Neural-network predictions for real and hypothetical materials:

Fm-3m GeTe(100) on Pnma SrTa2O6(100) by ML-r2SCAN+rVV10 with HSE06 band edges => valence offset (film less substrate) 4.68 eV
hexagonal TlInS2(0001)/cubic BN(110) by ML-r2SCAN+rVV10 with HSE06 band edges => valence offset (film less substrate) 3.63 eV
cubic VFeSb(110)/rhombohedral La4Ti3O12(01-12) by ML-r2SCAN+rVV10 with HSE06 band edges => valence offset (film less substrate) 3.03 eV
orthorhombic Bi2GeO5(100)/orthorhombic HfGeTe4(010) by ML-r2SCAN+rVV10 with HSE06 band edges => valence offset (film less substrate) -2.94 eV
tetragonal LaOCl(001)/tetragonal HfO2(001) by ML-r2SCAN+rVV10 with HSE06 band edges => valence offset (film less substrate) 0.78 eV
monoclinic Lu2Si2O7(110)/tetragonal Cu2WS4(001) by ML-r2SCAN+rVV10 with HSE06 band edges => valence offset (film less substrate) -1.40 eV
hexagonal GaN(11-20)/tetragonal TeO2(110) by ML-r2SCAN+rVV10 with HSE06 band edges => valence offset (film less substrate) 0.69 eV
orthorhombic LaOS(110)/rhombohedral SrCN2(01-12) by ML-r2SCAN+rVV10 with HSE06 band edges => valence offset (film less substrate) 1.34 eV
orthorhombic Ag2GeS3(100)/tetragonal Si3Ge(110) [diamond structure (100)] by ML-r2SCAN+rVV10 with HSE06 band edges => valence offset (film less substrate) -0.64 eV
monoclinic SrNb2O6(010)/cubic BeTe(110) by ML-r2SCAN+rVV10 with HSE06 band edges => valence offset (film less substrate) -3.73 eV
rhombohedral CaSnF6(01-12)/orthorhombic Cu2HgSiS4(110) by ML-r2SCAN+rVV10 with HSE06 band edges => valence offset (film less substrate) -5.76 eV
monoclinic BiO2(111)/hexagonal SrO(0001)A by ML-r2SCAN+rVV10 with HSE06 band edges => valence offset (film less substrate) -1.06 eV
tetragonal Sr2TiO4(001)/cubic CdSe(110) by ML-r2SCAN+rVV10 with HSE06 band edges => valence offset (film less substrate) -1.01 eV
F-43m InP(110) on R3c Ag3AsSe3(11-20) by ML-r2SCAN+rVV10 with HSE06 band edges => valence offset (film less substrate) -0.49 eV
P21/c Ba3P14(010) on Pnna GeAsS(001) by ML-r2SCAN+rVV10 with HSE06 band edges => valence offset (film less substrate) 0.69 eV
hexagonal WS2(0001)/cubic BeS(111)B by ML-r2SCAN+rVV10 with HSE06 band edges => valence offset (film less substrate) 0.31 eV